Estimates, from a fitted model

Columns: ML-estimated band gap energy [eV]; ML-estimated bulk modulus [GPa]; ML-estimated Debye temperature [kelvins]; ML-estimated volume per atom [Å³]
ZnSb₂O₄Se₂ (C2/m) is 2.27 39.2 234 18.71
PrAg₃Sn₂Te₅ is 0.45 41.9 167 28.7
In₀.₄₄Ga₀.₅₆P (F4̄3m) is 1.98 79 364 22.4
Dy₃Al₀.₄Ga₀.₁SiS₇ is 2.60 74 307 20.8
Gd₁.₉Tm₀.₁TiZnO₆ is 3.73 164 438 11.84
Sm₀.₂₅Nd₀.₇₅ScO₃ is 5.43 173 516 12.99
W0.75Mo0.25O3 is 2.62 91 374 13.85
Lu₀.₂₈Er₀.₇₂VO₄ is 3.66 139 414 13.10
Cs₃Bi₁.₄Sb₀.₆Br₉ is 2.44 13.4 124 38.4
Pr0.25Tb4.75Os2O12 is 1.07 161 399 13.10
InGa₇S₁₂ is 3.08 43.6 292 22.0
FeSeS is 0.92 129 507 15.04
Tl₄Cd₀.₉₆Cu₀.₀₄Br₆ is 3.04 17.4 111 32.0
CuCr₀.₉₈Ga₀.₀₂O₂ is 3.16 157 459 10.91
CdIn₄P₄S is 1.40 65 273 25.4
CsDyZnSe2.7S0.3 is 2.49 28.3 184 29.4